Estimates for ideal, clean interfaces

[surrogate r²SCAN+rVV10] monoclinic HfSe3(10-1) on cubic ZrO2(110): work of separation = 0.85 J/m²